La₂O₃ (space group P2₁/c, No. 14), V_O migration, ion charge: -2, path: the easiest by ML-HSE06 on a learned potential's paths => migration barrier 0.51 eV
Ru2Ge7 (space group Pbam), Ge migration by the vacancy mechanism, path: the easiest by ML-r2SCAN on a learned potential's paths => migration barrier 0.53 eV